Formula; Symmetry; Theory; Adsorption energy of CO by r2SCAN [eV]
ZrPd(101) surface; P4/mmm, No. 123; ML-r²SCAN; -2.52